Throughout this document, values are a machine-learned model's estimates of what the named functional would produce, not calculations or measurements. Some random noise has been added.

With the surrogate HSE06 functional, the binding energy for neutral pair from neutral constituents (isolated defects minus complex) for interstitial N next to interstitial Pt in ZrSiO4 (I41/amd) works out to 5.4 eV.
The surrogate HSE06 functional places the complex binding energy for neutral pair from neutral constituents (> 0 is attractive) for vanadium on Ti's site next to interstitial Pd in anatase TiO2 (I41/amd) at 0.6 eV.
The association energy (energy released on pairing) for neutral defects obtained with surrogate HSE06 for an interstitial Nb atom complexed with a missing Te atom in zinc-blende ZnTe is about 2.1 eV.
The complex binding energy (neutral pair from neutral constituents, energy cost of separating the pair) that surrogate HSE06 assigns to F on O's site next to interstitial Li in theta-Al2O3 (C2/m) is -0.20 eV.
For the (v<sub>As</sub>–Pt<sub>Ga</sub>) defect complex in cubic GaAs, the surrogate HSE06 binding energy (positive if they attract) (between neutral defects) is 2.1 eV.
Density functional theory with surrogate HSE06 puts the binding energy Eb (positive means attraction) for neutral defects for P incorporated on the O sublattice adjacent to Br incorporated on the O sublattice in θ-alumina (C2/m) at 2.7 eV.
The surrogate HSE06 data give the binding energy of the complex for neutral pair from neutral constituents (energy released on pairing) for the Ge_Ti–Li_i center in rutile titanium dioxide as 0.4 eV.
The surrogate HSE06 functional places the binding energy (positive if they attract) (between neutral defects) for copper in an interstitial position paired with an arsenic-on-silicon substitution in sinoite (disilicon dinitride oxide) at 1.13 eV.
Surrogate HSE06 predicts the binding energy of the complex for neutral pair from neutral constituents (positive = bound) for a complex of a Ge vacancy and a W-on-Ge substitution (V_Ge–W_Ge) in tetragonal GeO₂ to be 3.3 eV.
System: a defect pair of a substitutional S impurity at the As site and a substitutional Sc impurity at the B site in zinc blende BAs; functional: surrogate HSE06; binding energy (positive if they attract) (between neutral defects): 1.2 eV.
The value we adopt for the surrogate HSE06 binding energy (positive if they attract) (between neutral defects) of the chromium–hafnium complex (Crᵢ–Hfᵢ) in anatase (titanium(IV) oxide) is about 0.0 eV.
The binding energy (neutral pair from neutral constituents, positive = bound) for the Sc_{i}–Si_{O} pair in antiferrodistortive strontium titanate, according to surrogate HSE06, is 1.66 eV.
Q: What is the surrogate HSE06 binding energy (positive if they attract) (between neutral defects) for Ru on Si's site next to Ta on Si's site in 3C-SiC (F-43m)? A: 1.7 eV.
With exchange and correlation described by surrogate HSE06, the binding energy of the complex (neutral defects, energy released on pairing) for P on Ga's site next to Sb on Ga's site in wurtzite GaN (P63mc) is about 0.55 eV.
